Estimated by a model fitted to DFT

ML-estimated HSE06 gives a carbon substitutional on nitrogen complexed with fluorine in an interstitial position in hexagonal boron nitride an association energy (positive if bound) for C$_\text{N}^{0}$ + F$_\text{i}^{+}$ → (C$_\text{N}$–F$_\text{i}$)$^{+}$ of 1.9 eV.
ML-estimated HSE06 predicts that a selenium substitutional on nitrogen complexed with lithium in an interstitial position in wurtzite aluminum nitride (space group P6$_3$mc, no. 186) has an association energy (positive if bound) for Se$_\text{N}^{0}$ + Li$_\text{i}^{+}$ + e⁻ → (Se$_\text{N}$–Li$_\text{i}$)$^{0}$ of 1.29 eV.
ML-predicted HSE06 gives Hf on Al's site next to I on O's site in theta-Al2O3 (space group C2/m) an association energy (positive if bound) for Hf$_\text{Al}^{0}$ + I$_\text{O}^{+}$ → (Hf$_\text{Al}$–I$_\text{O}$)$^{+}$ of 0.51 eV.
ML-predicted HSE06 gives a tantalum substitutional on zirconium complexed with an yttrium substitutional on hafnium in ordered Hf$_{0.5}$Zr$_{0.5}$O$_2$ (space group Pc, no. 7) (chemically ordered alloy) an association energy (positive if bound) for Ta$_\text{Zr}^{3-}$ + Y$_\text{Hf}^{-}$ → (Ta$_\text{Zr}$–Y$_\text{Hf}$)$^{4-}$ of -0.25 eV.
ML-HSE06 gives an oxygen substitutional on nitrogen complexed with a titanium substitutional on gallium in hexagonal gallium nitride an association energy (positive if bound) for E$_F$ at the CBM of 0.24 eV.
ML-HSE06 gives lithium in an interstitial position complexed with the scandium self-interstitial in bixbyite scandium oxide an association energy (positive if bound) for Li$_\text{i}^{0}$ + Sc$_\text{i}^{0}$ → (Li$_\text{i}$–Sc$_\text{i}$)$^{0}$ of 0.93 eV.
ML-estimated HSE06 predicts that B on Ga's site next to In on Ga's site in β-Ga2O3 (space group C2/m) has an association energy (positive if bound) for neutral defects of 0.16 eV.
ML-estimated HSE06 predicts that a gallium substitutional on carbon complexed with a gallium substitutional on silicon in 4H-silicon carbide has an association energy (positive if bound) for Ga$_\text{C}^{+}$ + Ga$_\text{Si}^{0}$ → (Ga$_\text{C}$–Ga$_\text{Si}$)$^{+}$ of 1.48 eV.